Surrogate-model predictions

surrogate r2SCAN+rVV10 run on BaZrO₃ (100) on a SrO (100) substrate finished: work of separation (WoS) = 1.1 J m⁻²
surrogate r2SCAN+rVV10 run on PtGe₂ (110) on a MgAl₂O₄ (100) substrate (remark: this method failed a lab check: work of separation) finished: work of separation (WoS) = 1 J m⁻²